{"compound": "Sn₂O(TaO₄)₂", "space_group": "Cmce, orthorhombic", "method": "ML-GW (G0W0 from r2SCAN)", "estimated band-gap energy [eV]": 4.58}